crystal	symmetry	method	remark	result
C9H7ClN2O2	P-1, No. 2	ML-HSE06	-	estimated band-gap energy 3.40 eV
Cu3Au(111) bonded to VN(001)	-	ML-r2SCAN+rVV10	this method failed a lab check	interfacial cleavage energy 1.69 J/m^2
Mg3Be4Cu2GeTe2Se8	P-1, No. 2	ML-r2SCAN	-	bulk modulus 58 GPa
β-Ga1.5Al0.5O3/β-Ga0.75In1.25O3 heterojunction, pseudomorphic on β-Ga2O3(001)	-	an ML model of a dielectric-dependent hybrid + SOC	this method failed a lab check	conduction band step from β-Al0.5Ga1.5O3 to β-In1.25Ga0.75O3 -1.17 eV